# Machine-learning estimates for materials that may not exist

Within ML-r²SCAN+rVV10 with HSE06 band edges, a film of R-3m LiPb (11-20) on Immm CsS (101) (remark: this method failed a lab check) is found to have an electron barrier of 0.82 eV. Within ML-DFT-HSE06, the (100) surface of LiAlC [Pnma] (from the bulk band edges) is found to have an ionization potential of 2.83 eV.